These notes report only estimates from a machine-learned model of what the named methods would give, not calculations or measurements. Some random noise has been added.

System: an extra W atom between lattice sites directly beside the Al_i defect in rhombohedral LaAlO3; functional: estimated HSE06; defect binding energy (pair and separate parts all uncharged, positive means bound): 1.57 eV.
The defect-defect binding energy that estimated HSE06 assigns to a complex of B substituting for Ti and one vanadium atom in an interstitial position at nearest-neighbour separation in rutile TiO2 (remark: all defects neutral) is about 4.3 eV.
Applied to the 1NN complex of an interstitial vanadium atom with the Zn_i defect in bulk 2H-WSe2, estimated HSE06 gives the binding energy (cost of moving the two defects far apart, all species neutral) as 0.7 eV.
The estimated HSE06 result for the pairwise binding energy of anatase TiO2 containing one Cl atom in place of a host O atom and the H-on-O substitution as nearest neighbours (remark: all defects neutral) is 1.86 eV.
The binding energy (separated minus paired, all defects neutral) obtained with estimated HSE06 for α-Al2O3 containing the Zr interstitial and the Zr-on-Al substitution as nearest neighbours is 0.5 eV.
[estimated HSE06] The binding energy for a single Ba atom replacing Sn in the first coordination shell of interstitial Fe in litharge-type SnO (remark: all defects neutral) is 0.7 eV.
Within estimated HSE06, the binding energy (drop in energy from two distant neutral defects to one neutral pair) for one La atom in place of a host In atom immediately neighbouring a single Ge atom replacing In in InGaZnO4 comes to 0.7 eV.
We consider the O vacancy immediately neighbouring Ga at a site normally held by Ce in CeO2 (Fm-3m), for which the estimated HSE06 binding energy (cost of moving the two defects far apart, all species neutral) is 1.1 eV.
The estimated HSE06 value of the defect-pair binding energy (all species neutral, positive for attraction) for a defect pair in fluorite CaF2 with Mo on the Ca sublattice next to a single F vacancy is -0.8 eV.
Within the estimated HSE06 approximation, the pair stabilization energy (energy saved by combining two neutral defects into a neutral complex) for SnO2 containing substitutional Sb on the O site and H on the O sublattice as nearest neighbours takes the value 0.03 eV.
Estimated HSE06 predicts the neutral complex binding energy for the nearest-neighbour pair of a single Bi atom replacing O and interstitial Pd in wurtzite BeO to be 5.7 eV.
For H on the Sb sublattice and Li at an interstitial site side by side in zinc-blende GaSb, estimated HSE06 gives the binding energy (separated minus paired, all defects neutral) as 1.0 eV.
The table lists the estimated HSE06 pair binding energy (energy of the isolated neutral defects minus that of the neutral pair) for the 1NN complex of Mo on the W sublattice with the H-on-S substitution in bulk 2H-WS2 as 0.8 eV.
Next is a single H interstitial directly beside the As_Ga substitutional defect in Ga2O3, where estimated HSE06 puts the binding energy (energy released when two neutral defects form a neutral pair) at 0.5 eV.
Our estimated HSE06 estimate of the defect-pair binding energy for a complex of one Pd atom in an interstitial position and an interstitial Zr atom at nearest-neighbour separation in Sc2O3 (Ia-3) (remark: all defects neutral) is 1.16 eV.
The short answer is that the estimated HSE06 pair binding energy for a complex of Ta substituting for Ca and substitutional Te on the F site at nearest-neighbour separation in CaF2 (Fm-3m) (remark: all defects neutral) is 6.5 eV.
